triclinic Na10Zr5Mn5Te8Se12 (space group P-1)
functional: ML-r2SCAN+rVV10
predicted bandgap: 0.79 eV

monoclinic Na9RhSi6O18 (space group Pc)
functional: ML-r2SCAN+rVV10
predicted bandgap: 2.23 eV